Estimates from a network trained on simulations (not simulated directly)

Crystal  Symmetry  Theory  Result
PSbF5  C2/c, No. 15  ML-r2SCAN+U  Debye temperature 181 K
La5As2P2Se  P-31c, No. 163  ML-r2SCAN meta-GGA  density 5.66 g/cm³